According to ML-r²SCAN, AgWNbO6 (I41md) has an average electron effective mass of 1.45 mₑ.

According to ML-r2SCAN+rVV10, orthorhombic Rb3GaBi2 (Ibam, no. 72) has an average electron effective mass of 0.115 mₑ.

According to ML-r²SCAN, orthorhombic AgNiSbS3 (P212121, no. 19) has an average electron effective mass of 1.16 mₑ.

At the ML-r²SCAN level, K11TiP5 (Cm) shows an average electron effective mass of 2.17 mₑ.

At the ML-r²SCAN level, orthorhombic La2W3O12 (Pbcn, no. 60) shows an average electron effective mass of 2.39 mₑ.

According to ML-r2SCAN+rVV10, H6SeO6 (P21/c) has an average electron effective mass of 0.67 mₑ.

According to ML-r2SCAN+rVV10, Sn2H16I9N4Cl3 (C2/c) has an average electron effective mass of 0.59 mₑ.

At the ML-r²SCAN level, monoclinic NaTa3O8 (P21/c, no. 14) shows an average electron effective mass of 2.18 mₑ.

According to ML-r²SCAN, cubic CsXeF7 (P213, no. 198) has an average electron effective mass of 13.2 mₑ.

According to ML-HSE06 with spin-orbit coupling where it matters, over all directions, trigonal BGeO3 (P-31m, no. 162) has an average electron effective mass of 0.62 mₑ.

According to ML-r2SCAN+rVV10, cubic Cs2AgAsCl6 (Fm-3m, no. 225) has an average electron effective mass of 0.33 mₑ.

At the ML-HSE06 with spin-orbit coupling where it matters, over all directions level, monoclinic Cs4Rb2B3H3O6 (Cc, no. 9) shows an average electron effective mass of 0.83 mₑ.

According to ML-r2SCAN+rVV10, monoclinic LaMgSiO4F (C2/c, no. 15) has an average electron effective mass of 3.4 mₑ.

According to ML-r2SCAN+rVV10, orthorhombic Ca2MgSbAs (Cmc21, no. 36) has an average electron effective mass of 0.38 mₑ.

At the ML-r²SCAN level, KCaB3O6 (P-1) shows an average electron effective mass of 0.59 mₑ.

According to ML-r2SCAN+rVV10, tetragonal CsAgSe (P4/nmm, no. 129) has an average electron effective mass of 0.228 mₑ.